Machine-learning estimates, not calculations

ML-estimated r2SCAN+rVV10 run on Cr(110) on Al-ended Ti2AlN(0001) (211 MAX structure) (remark: this method has passed no lab check, and failed one on pairs that react) finished: work of separation = 3.74 J/m²
ML-estimated r2SCAN+rVV10 run on δ-NbN(100) covered by rhombohedral Bi(01-12) finished: work of separation = 1.04 J/m²
ML-estimated r2SCAN+rVV10 run on rhombohedral KLaTe2(10-14) covered by orthorhombic Pd2B(010) (remark: this method failed a lab check: work of separation) finished: work of separation = 1.37 J/m²
ML-estimated r2SCAN+rVV10 run on I4/mmm Y2BiO2(101) on Fm-3m Pd(110) finished: work of separation = 2.41 J/m²
ML-estimated r2SCAN+rVV10 run on aragonite-type LaBO3(101) covered by orthorhombic HfSi(210) (remark: this method failed a lab check: work of separation) finished: work of separation = 1.22 J/m²
ML-estimated r2SCAN+rVV10 run on antiperovskite Sr3BiN(110) covered by cubic LiZn(110) (remark: this method failed a lab check: work of separation) finished: work of separation = 0.94 J/m²
ML-estimated r2SCAN+rVV10 run on Pt(001) coating on LaPO4(001) (monazite structure) (remark: this method failed a lab check: a work of adhesion's change between two substrates) finished: work of separation = 0.94 J/m²
ML-estimated r2SCAN+rVV10 run on tetragonal PbClF(001) covered by cubic GaAs(110) finished: work of separation = 0.21 J/m²
ML-estimated r2SCAN+rVV10 run on Fm-3m Au(111) on Pm-3m AuZn(110) finished: work of separation = 2.38 J/m²
ML-estimated r2SCAN+rVV10 run on orthorhombic CaZrO3(010) covered by L21 Co2MnAl(100) (remark: this method failed a lab check: work of separation) finished: work of separation = 2.12 J/m²
ML-estimated r2SCAN+rVV10 run on tetragonal CaO2(001) covered by cubic RbGeI3(100) finished: work of separation = 0.23 J/m²
ML-estimated r2SCAN+rVV10 run on ferroelectric orthorhombic ZrO2(100) covered by hexagonal CrSb(0001) (remark: this method failed a lab check: work of separation) finished: work of separation = 1.56 J/m²